Crystal & Symmetry & Theory & Estimated band gap [eV] \\
\hline
MoFeC$_2$ & P$\bar{3}$m1, #164 & ML-DFT (r2SCAN) & 0.00 \\